Approximate values: calculated results with some random noise added.

For a system consisting of migration of the Cr interstitial in hafnium oxide (P21/c, monoclinic, q=+3, unpaired electrons: 3), the approximate r²SCAN upper limit on E_mig for 3D diffusion is 3.21 eV.
In approximate r²SCAN, the upper limit on E_mig for 3D diffusion associated with Va(Ga)-mediated Zn(Ga) diffusion in gallium nitride (P63mc, wurtzite, q=-4) (remark: The guest and the vacancy have formal charges of one sign, so they may repel, and be kept together only by the definition) is about 2.78 eV.
For reference, the approximate r²SCAN upper limit on E_mig for 3D diffusion for Va(Sn)-mediated Hf(Sn) diffusion in tin dioxide (P42/mnm, rutile, q=-4) (remark: r2SCAN's barrier changed by -0.36 eV from the smaller supercell to the larger, so it may not be converged in the cell's size) is 3.56 eV.
Density functional theory with approximate r²SCAN puts the upper limit on E_mig for 3D diffusion for migration of the K interstitial in yttrium oxyfluoride (R-3m, rhombohedral, q=+1) at about 3.3 eV.
Approximate r²SCAN upper limit on E_mig for 3D diffusion for Va(O)-mediated S(O) diffusion in silica (P3221, α-quartz, q=0) (remark: At the highest saddle the closed shell isn't the lowest electronic state): about 5.16 eV.
Our approximate r²SCAN estimate of the upper limit on E_mig for 3D diffusion for Va(Ti)-mediated Cr(Ti) diffusion in titanium (P63/mmc, hcp) is about 0.5 eV.
Method: approximate r²SCAN; property: two-dimensional migration barrier ΔE_m in the (2 0 -1) plane (upper limit); structure: migration of the B interstitial in gallium oxide (C2/m, β-phase, q=+3); value: 2.1 eV.
Note that the approximate r²SCAN upper limit on E_mig for 3D diffusion for Na migration by the interstitial mechanism in AlN (P63mc, wurtzite, charge +1) (remark: r2SCAN's barrier changed by +0.40 eV from the smaller supercell to the larger, so it may not be converged in the cell's size) is 2.7 eV.
Note on Va(Co)-mediated Zn(Co) diffusion in cobalt (P63/mmc, hcp): upper limit on E_mig for 3D diffusion with approximate r²SCAN is about 0.86 eV.
With approximate r²SCAN, the upper limit on E_mig for 3D diffusion for migration of the Cr interstitial in yttrium fluoride (Pnma, orthorhombic, q=+3, unpaired electrons: 3) (remark: The lowest form's or the saddle's largest moves, in the smaller cell and then in HSE06, add up to over 0.8 Å, so HSE06's value is less sure) is 2.8 eV.
This section concerns Be migration by the interstitial mechanism in HfZrO4 (Pc, ordered ferroelectric, charge +2), whose upper limit on E_mig for 3D diffusion in approximate r²SCAN is 2.7 eV.
Note on migration of the Br interstitial in gallium nitride (P63mc, wurtzite, q=+1) (remark: In r2SCAN a form with the displaced host atom further from the guest, or the host further rearranged, lies up to 0.2 eV below the lowest compact form): upper limit on E_mig for 3D diffusion with approximate r²SCAN is about 1.31 eV.
Estimated upper limit on E_mig for 3D diffusion for Va(O)-mediated S(O) diffusion in hafnium oxide (Pca21, polar orthorhombic, q=0) (remark: At the highest saddle the closed shell isn't the lowest electronic state) (approximate r²SCAN): 3.1 eV.
